film of gadolinium indate (10-10) on lanthanum scandate (111) by ML-r2SCAN+rVV10 with HSE06 band edges (remark: 4f levels left out) → band offset VBM(film) − VBM(substrate) -0.1 eV
film of aluminum tetraoxycarbide (110) on TlErS2(0001) by ML-r2SCAN+rVV10 with HSE06 band edges (remark: 4f levels left out) → band offset VBM(film) − VBM(substrate) -2.6 eV
film of indium phosphide (110) on praseodymium oxybromide (001) by ML-r2SCAN+rVV10 with HSE06 band edges (remark: 4f levels left out) → band offset VBM(film) − VBM(substrate) 2.3 eV
film of SrSi6N8(100) on orthorhombic perovskite barium titanate (010) by ML-r2SCAN+rVV10 with HSE06 band edges → band offset VBM(film) − VBM(substrate) 1.5 eV
I-43d Bi4Si3O12(100) on Fm-3m CaTe(100) by ML-r2SCAN+rVV10 with HSE06 band edges → band offset VBM(film) − VBM(substrate) -2.7 eV
film of hexagonal cadmium sulfide (0001)A on trigonal praseodymium(III) oxide (01-11), fit 3 by ML-r2SCAN+rVV10 with HSE06 band edges (remark: 4f levels left out) → band offset VBM(film) − VBM(substrate) 0.8 eV
film of triclinic HZO(110) [baddeleyite (110)] on silicon(110), fit 3 by ML-r2SCAN+rVV10 with HSE06 band edges → band offset VBM(film) − VBM(substrate) -3.8 eV
film of silver bromide (100) on lutetium titanate (110) by ML-r2SCAN+rVV10 with HSE06 band edges → band offset VBM(film) − VBM(substrate) 1.8 eV
film of RbHoS2(10-14) on gallium arsenide (100), fit 2 by ML-r2SCAN+rVV10 with HSE06 band edges (remark: 4f levels left out) → band offset VBM(film) − VBM(substrate) -1.8 eV
film of aluminum arsenide (111)A on cadmium telluride (100) by ML-r2SCAN+rVV10 with HSE06 band edges → band offset VBM(film) − VBM(substrate) -0.2 eV
film of Fe3Al2Si3(001) on BaPdS2(110) by ML-r2SCAN+rVV10 with HSE06 band edges → band offset VBM(film) − VBM(substrate) 0.8 eV
film of Ba5Ta4O15(0001) on Cs2P3(001) by ML-r2SCAN+rVV10 with HSE06 band edges → band offset VBM(film) − VBM(substrate) -3.7 eV
film of lithium hydride (100) on Ag2BaGeS4(110) by ML-r2SCAN+rVV10 with HSE06 band edges → band offset VBM(film) − VBM(substrate) -0.9 eV
film of potassium chloride (100) on Hf2N2S(0001), fit 2 by ML-r2SCAN+rVV10 with HSE06 band edges → band offset VBM(film) − VBM(substrate) -2.5 eV
film of aluminum phosphide (100) on gadolinium titanate (100) by ML-r2SCAN+rVV10 with HSE06 band edges (remark: 4f levels left out) → band offset VBM(film) − VBM(substrate) 3.0 eV
film of potassium fluoride (100) on zinc orthostannate (100) [spinel (110)] by ML-r2SCAN+rVV10 with HSE06 band edges → band offset VBM(film) − VBM(substrate) -2.8 eV